ML estimates for materials that may not exist.

LaTh2NbO8 [I-42m] was studied in ML-r2SCAN meta-GGA, where its conduction-band density-of-states effective mass equals 6 m₀. ZnCoTe2O6 [P-1] was studied in ML-r²SCAN+U, where its conduction-band density-of-states effective mass equals 2.1 m₀.